Rough figures, taken from calculations and perturbed at random

According to approximate hybrid DFT (HSE06), a S-for-O substitution adjacent to the F interstitial in monoclinic hafnium oxide (remark: S_O–F_i(+6) can rearrange into a lower defect; S_O–F_i(+6) may not be converged; S_O–F_i can rearrange into a lower defect; the host may rearrange around S_O(+6); S_O(+6) may not be converged; the host may rearrange around F_i(0); F_i can rearrange into a lower defect) has a pairing energy for S_O⁶⁺ + F_i⁰ -> (S_O–F_i)⁶⁺ (> 0 is attractive) of 1.88 eV.